Surrogate-model predictions

formula  functional  work per unit area to separate the interface into two free surfaces [J/m2]
ZrSi$_2$(001)/Ti$_3$O(10-11) interface  ML-estimated r2SCAN+rVV10  3.28